Estimates for ideal, clean interfaces

estimated r2SCAN+rVV10 gives TaN(10-11) [P-62m] on B2 PrCd(100) a work of separation of 2.8 J/m².